## Ti2WHg (P4/mmm)
ML-DFT (r2SCAN) results
elastic constant C33: 195 GPa

## K3RbZn2Sn2 (P-31c)
ML-r2SCAN+SOC results
r²SCAN energy gap with spin-orbit interaction: 0.5 eV

## Fm-3m Na2Se(111) on Fm-3m CaO(100)
ML-r2SCAN+rVV10 with HSE06 band edges results
CBM of Na2Se relative to CaO: -1.7 eV

## GaSiAsN (P3m1)
ML-r2SCAN+rVV10 shifted to the HSE06 gap results
n_o(589 nm): 3.1

## Fm-3m LaSe(100) on Pnma CaZrO3(001), fit 2
ML-r2SCAN+rVV10 results
shortest nearest-neighbour distance across the interface: 2.3 angstrom

## La2Fe3Os (P63/mmc)
ML-DFT (r2SCAN) results
μ_0M_s: 0.10 T

## Ba9Sr3In13Au3 (Immm)
ML-DFT (r2SCAN) results
imaginary dielectric function ε_2 (interband only) at 1.5 eV: 24

## Sm5Co2Ni3Sb5 (C2/c)
ML-DFT (r2SCAN) results
imaginary dielectric function ε_2 (interband only) at 1.25 eV: 20